Estimates for ideal, clean interfaces

At the ML-predicted r2SCAN+rVV10 level, Pm-3n Nb3Au(111) on R-3m HgIn(10-14) shows an interface separation energy of 2.65 J m-2. At the ML-predicted r2SCAN+rVV10 level, tetragonal W5Si3(100) on a cubic HfC(100) substrate shows an interface separation energy of 2 J m-2. According to ML-predicted r2SCAN+rVV10, cubic K(110) on a tetragonal Nb21S8(110) substrate has an interface separation energy of 0.82 J m-2. According to ML-predicted r2SCAN+rVV10, cubic RuAl(111) on a cubic Cu(100) substrate has an interface separation energy of 3.63 J m-2.